| formula | symmetry | system | method | remark | result |
|---|---|---|---|---|---|
| La4ZnGe3 | Pmm2 | (011) surface | ML-r2SCAN | - | surface energy 0.87 J/m2 |
| GeSeS | #14 | - | ML-evGW0 | - | predicted band gap 3.31 eV |
| Sc₂Mn₃Al₈ | #123 | - | ML-r2SCAN | - | formation energy -0.35 eV/atom |
| In₀.₁₈₇₅Ga₀.₈₁₂₅As₀.₆₂₅Sb₀.₃₇₅/InP₀.₄₃₇₅As₀.₅₆₂₅ heterojunction (substrate: In₀.₂₅Al₀.₇₅As(001)) | - | - | ML-HSE06 + spin-orbit coupling | this method failed a lab check | hole barrier from the first layer into the second 0.48 eV |
| a-Mg₃₀.₆Sc₁₁.₇Ta₂.₇O₅₅ | - | - | an ML model of a learned potential | - | density 3.82 g/cm³ |
| Dy₂MgCu₃Ag₃Se₇ | #1 | - | ML-r2SCAN | 4f levels left out | predicted band gap 1.03 eV |
| β-Al1.25In0.5Ga0.25O3/β-Al0.5In0.5GaO3 on β-In0.25Ga1.75O3(010) | - | - | an ML model of a dielectric-dependent hybrid + spin-orbit coupling | this method failed a lab check | hole barrier from the first layer into the second -0.33 eV |
| SrAgIn3 | I-4m2 | - | ML-r2SCAN | - | resistivity at 300 K 15.3 μΩ cm |
| Pt2MnP7F24 | R3m | (11-20) surface | ML-r²SCAN+rVV10 | - | surface energy 0.11 J/m2 |
| Sr3Pd4Sn4 | Immm | - | ML-r2SCAN | - | formation energy -0.74 eV/atom |
| La₄ScTe₇ (20-1) surface | #8 | - | ML-r²SCAN+rVV10 | - | surface energy 0.57 J/m2 |
| monolayer h-BN on Mg(10-10) | - | - | ML-r²SCAN+rVV10 with HSE06 band edges | this method failed a lab check | electron barrier 2.19 eV |
| TlEr2Cu3Se5 | Cmcm | - | ML-r2SCAN | - | bulk modulus 58 GPa |
| CuZn(110) on Si3N4(0001) (α-silicon nitride structure) | - | - | ML-r²SCAN+rVV10 | this method failed a lab check | work of separation 1.62 J/m² |
| Ga4SnP2S | I-42m | (103) surface | ML-r²SCAN+rVV10 | - | surface energy 0.89 J/m2 |
| Ba₆Bi₆O₁₇ | #71 | neutral vacancy on the Ba sublattice, Ba-rich limit | ML-r2SCAN | - | formation energy 6.26 eV |